To the reader: each result here is what a machine-learned model estimates the named functional would give, not a calculation or measurement. Some random noise has been added.

The work of separation (relaxed, with the impurity staying on whichever surface gives the lower energy) for NiAl (110) on YOF (0001) with 4.0 Mn atoms per square nanometre where the two meet (remark: this method failed a lab check: a work of adhesion's change between two substrates), according to ML-r2SCAN+rVV10, is about 1.00 J m-2.
With the ML-r2SCAN meta-GGA functional, the interfacial dopant segregation energy for interstitial Hf in the interfacial region of Ti5Sn3/Si (001) (remark: an idealized interface) works out to -3.63 eV.
With ML-HSE06 hybrid DFT, the E$_{bind}$ (energy released on pairing) for neutral defects for Br substituting for As next to an interstitial Ta atom in CuAu-I ordered InGaAs$_{2}$ (an ordered alloy) is 0.53 eV.
The ML-HSE06 hybrid DFT number for the pairing energy (energy released on pairing) for neutral pair from neutral constituents of a La–Au defect pair (La_Ge–Au_Si) in zinc-blende Si₀.₅Ge₀.₅ (F-43m, alloy with ordered site occupancy) is 1.67 eV.
Note that the ML-HSE06 hybrid DFT E_bind (neutral pair from neutral constituents, > 0 is attractive) for Y on Ge's site next to interstitial O in diamond-cubic Ge (Fd-3m) is 1.28 eV.
For a layer of Au (001) on a substrate of rutile-structured SiO2 (110) with Cl at a dose of 1.1e15 cm^-2 sandwiched between them (remark: this method failed a lab check: a work of adhesion's change between two substrates), the relaxed adhesion energy (work per area to split the interface, minimized over which surface keeps the impurity) at the ML-r2SCAN+rVV10 level of theory is about 0.61 J m-2.
The ML-r2SCAN meta-GGA functional places the segregation energy (dopant energy at the best interface site minus that inside the semiconductor) for the Sb_Ge substitutional defect at an interface site in the a-Sc0.9Si0.1O1.55/Ge (001) stack (remark: an idealized interface; a learned potential made the glass) at -0.40 eV.
The ML-r2SCAN+rVV10 value of the relaxed separation work (lower of the values for leaving the impurity on the film or on the substrate) for the Sb (0001)/B-ended ZrB2 (0001) interface after the addition of O at 2.9 atoms per nm² (remark: this method has passed no lab check, and failed one on pairs that react) is 1.1 J m-2.
For the interstitial detachment energy (cost of moving the added interstitial far from the cluster, all species neutral) for the N interstitial attached to a single In3V defect in silicon, the ML-HSE06 hybrid DFT value is 3.29 eV.
If you need the overall binding energy for the vacancy-centred In3V cluster in diamond cubic Si (Fd-3m) (remark: all defects neutral), ML-HSE06 hybrid DFT gives 5.1 eV.
ML-r2SCAN meta-GGA predicts the impurity-modified work of separation for the RuAl (110)/VC (110) stack with Ti at a coverage of 0.67 ML between the layers (remark: not checked against measurements) to be 4.20 J m-2.
